Compound  Symmetry  Method  Conduction-band effective mass parallel to the ab plane [m_0]
tetragonal K₂SeCl₂F₄  No. 139  ML-DFT (r2SCAN)  2.05
trigonal Ac₂PH₂I  No. 164  ML-DFT (r2SCAN)  0.43
tetragonal (XeF₂)(AuF₅)  No. 87  ML-r2SCAN+rVV10  4.6
CaGeWO6  P-31c  ML-DFT (r2SCAN)  0.67